Machine-learning estimates, not calculations

Formula	Space group	Case	Functional	Result
4H-SiC	P63mc	F on C's site next to interstitial Mn	ML-predicted HSE06	binding energy (positive if they attract) (between neutral defects) 2.58 eV
Si	-	(Pd_Si + Coᵢ) complex	estimated HSE06	binding energy (positive if they attract) (Pd_Si(-1) + Co_i(+1) → Pd_Si–Co_i(0)) 0.97 eV